Learned estimates of DFT results for materials that may not exist (not simulated directly)

[ML-r2SCAN and r2SCAN+rVV10] ZnSnSe3 (space group C2221): low-frequency dielectric constant = 10.8